Surrogate-model predictions

β-silicon nitride (space group P6<sub>3</sub>/m), helium hopping between interstitial positions, q=+2 | ML-estimated r²SCAN | migration barrier: 0.28 eV
zincblende zinc telluride (space group F-43m), ruthenium hopping between interstitial positions, q=+1 | estimated HSE06 | migration barrier: 0.75 eV
wurtzite zinc oxide (space group P6<sub>3</sub>mc), platinum hopping between interstitial positions, q=+2 | ML-estimated HSE06 | migration barrier: 1.23 eV
SiC (space group P63mc), Zr migration by the vacancy mechanism, 4H, on C's site, paired with a vacancy of C, charge +4 | ML-estimated r²SCAN | migration barrier: 5.19 eV
zincblende gallium phosphide (space group F-43m), nitrogen hopping between interstitial positions, q=+1 | ML-r²SCAN | migration barrier: 1.33 eV
HfO2 (space group P21/c), Ni migration by the interstitial mechanism, monoclinic, charge +1 | ML-predicted r²SCAN | migration barrier: 2.65 eV
rhombohedral yttrium oxyfluoride (space group R-3m), tungsten hopping between interstitial positions, q=+6 | ML-predicted r²SCAN | migration barrier: 2.58 eV
tetragonal zirconia (space group P4<sub>2</sub>/nmc), iron hopping between interstitial positions, q=+3 | ML-r²SCAN | migration barrier: 2.33 eV
α-quartz silica (space group P3<sub>2</sub>21), carbon hopping between interstitial positions, q=+2 | ML-predicted r²SCAN | migration barrier: 1.93 eV
bixbyite yttrium oxide (space group Ia-3, no. 206), Y-vacancy-assisted migration of Y-site Mn, singly positive | ML-estimated HSE06 | migration barrier: 2.91 eV
zincblende cadmium telluride (space group F-43m), chromium hopping between interstitial positions, q=+2 | estimated r²SCAN | migration barrier: 0.66 eV
GeO2 (space group P3121), Mn migration by the interstitial mechanism, α-quartz, charge +4 | ML-predicted r²SCAN | migration barrier: 0.78 eV
zincblende zinc selenide (space group F-43m), diffusion of the As<sub>Se</sub>-V<sub>Se</sub> complex, q=-1 | surrogate r²SCAN | migration barrier: 2.31 eV
zincblende boron arsenide (space group F-43m), antimony hopping between interstitial positions, q=+3 | ML-r²SCAN | migration barrier: 2.73 eV
θ-alumina (space group C2/m), sulfur hopping between interstitial positions, q=+2 | estimated r²SCAN | migration barrier: 0.84 eV
Ga2O3 (space group C2/m), Bi migration by the interstitial mechanism, β-phase, charge +1 | ML-r²SCAN | migration barrier: 0.93 eV
diamond-cubic silicon (space group Fd-3m), cadmium hopping between interstitial positions, q=+2 | surrogate HSE06 | migration barrier: 0.68 eV
TiO2 (space group I41/amd), Pd migration by the interstitial mechanism, anatase, charge +4 | estimated r²SCAN | migration barrier: 1.64 eV
Sc2O3 (space group Ia-3), Sr migration by the interstitial mechanism, bixbyite, charge +2 | ML-estimated r²SCAN | migration barrier: 2.01 eV
wurtzite aluminum nitride (space group P6<sub>3</sub>mc), diffusion of the As<sub>N</sub>-V<sub>N</sub> complex, q=-1 | ML-r²SCAN | migration barrier: 4.9 eV
zincblende gallium arsenide (space group F-43m), hafnium hopping between interstitial positions, q=+3 | estimated HSE06 | migration barrier: 1.85 eV
zircon-type ZrSiO<sub>4</sub> (space group I4<sub>1</sub>/amd), germanium hopping between interstitial positions, q=+2 | ML-estimated HSE06 | migration barrier: 0.63 eV
tetragonal strontium titanate (space group I4/mcm), gallium hopping between interstitial positions, q=+1 | ML-estimated HSE06 | migration barrier: 0.88 eV
cuprite cuprous oxide (space group Pn-3m), niobium hopping between interstitial positions, q=+3 | surrogate r²SCAN | migration barrier: 0.85 eV
Co (space group P63/mmc), Si migration by the vacancy mechanism, hcp, on Co's site, paired with a vacancy of Co | ML-predicted r²SCAN | migration barrier: 0.75 eV
MgO (space group Fm-3m), Fe migration by the vacancy mechanism, rock-salt, on Mg's site, paired with a vacancy of Mg, charge 0 | surrogate r²SCAN | migration barrier: 2.64 eV
SnO (space group P4/nmm), Co migration by the interstitial mechanism, tetragonal, charge +1 | ML-HSE06 | migration barrier: 0.68 eV
fluorite-type calcium fluoride (space group Fm-3m), tin hopping between interstitial positions, q=+2 | ML-estimated r²SCAN | migration barrier: 1.86 eV
TiC (space group Fm-3m), Na migration by the vacancy mechanism, rock-salt, on Ti's site, paired with a vacancy of Ti | ML-estimated r²SCAN | migration barrier: 4.19 eV